Surrogate-model predictions

- HfO2 (space group Pca21), C substituting for Hf directly beside Li on the Hf sublattice: estimated HSE06 (remark: shallow levels aren't counted) energy of the -3/-5 transition above the valence band top 4.83 eV
- HfZrO4 (space group Pc), one Y atom in place of a host Zr atom immediately neighbouring a single W atom replacing Zr, an ordered alloy: ML-estimated HSE06 (remark: shallow levels aren't counted) ε(+1/0) above the valence band maximum 3.29 eV
- 4H-SiC, O on C's site next to interstitial Fe: ML-HSE06 (remark: shallow levels aren't counted) +2/+1 level, VBM-referenced 1.58 eV
- diamond cubic Si (space group Fd-3m), N on Si's site next to Pd on Si's site: surrogate HSE06 (remark: shallow levels aren't counted) transition level above valence band (+1/0) 0.42 eV